Predictions of a model fitted to DFT for materials that may not exist

[ML-r2SCAN with HSE06's shift] amorphous silicon niobium oxynitride (Nb/(Si+Nb) = 0.12, N/(N+O) = 0.54) (remark: a learned potential made the glass; this method failed a lab check): n(633 nm) = 1.922
[ML-r2SCAN with HSE06's shift] amorphous phosphorus zirconium oxynitride (Zr/(P+Zr) = 0.07, N/(N+O) = 0.2) (remark: a learned potential made the glass; this method failed a lab check): n(633 nm) = 1.668
[ML-r2SCAN with HSE06's shift] amorphous Al62Ga26Si12 oxide (remark: a learned potential made the glass; this method failed a lab check): n(633 nm) = 1.703
[ML-r2SCAN with HSE06's shift] amorphous Si₀.₆₅Ta₀.₂Zr₀.₁₅O₂.₁ (remark: a learned potential made the glass; this method failed a lab check): n(633 nm) = 1.672
[ML-r2SCAN with HSE06's shift] amorphous Hf₀.₇₅Te₀.₂₅O₂ (remark: a learned potential made the glass; this method failed a lab check): n(633 nm) = 2.094
[ML-r2SCAN with HSE06's shift] amorphous Ge₀.₄Al₀.₂₈La₀.₁₇Zr₀.₁₅O₁.₇₇₅ (remark: a learned potential made the glass; this method failed a lab check): n(633 nm) = 1.853
[ML-r2SCAN with HSE06's shift] amorphous Bi₀.₆₅Si₀.₃₅O₁.₆₇₅ (remark: a learned potential made the glass; this method failed a lab check): n(633 nm) = 2.116
[ML-r2SCAN with HSE06's shift] amorphous Hf₀.₅₆B₀.₃₃La₀.₁₁O₁.₇₈ (remark: a learned potential made the glass; this method failed a lab check): n(633 nm) = 1.940
[ML-r2SCAN with HSE06's shift] amorphous Y65Zr27Hf8 oxide (remark: a learned potential made the glass; this method failed a lab check): n(633 nm) = 2.046
[ML-r2SCAN with HSE06's shift] amorphous P₀.₅₃Si₀.₂₄Zn₀.₂₃O₂.₀₃₅ (remark: a learned potential made the glass; this method failed a lab check): n(633 nm) = 1.549
[ML-r2SCAN with HSE06's shift] amorphous Sr₀.₄₈Ta₀.₃₄Hf₀.₁₈O₁.₆₉ (remark: a learned potential made the glass; this method failed a lab check): n(633 nm) = 1.904
[ML-r2SCAN with HSE06's shift] amorphous Zn45Hf38B17 oxide (remark: a learned potential made the glass; this method failed a lab check): n(633 nm) = 1.952